Estimates, from a fitted model

Columns: ML-estimated thermal conductivity λ [W/(cm K)]; ML-estimated enthalpy of formation from the elements [eV/atom]
PdBr 0.081 -0.36
Na₆Ho₂Ti₃O₁₂ 0.0176 -2.95
Tl₃AsCS₆ 0.00490 -0.20
K₂YLuF₈ (I4₁/a) 0.0275 -4.01
Na₃P₀.₀₅N₀.₉₅ 0.0383 0.04
Ge(IO₃)₄ 0.0149 -0.52
CdFeF4 0.0221 -2.43
As₀.₈P₀.₂ 0.0469 0.00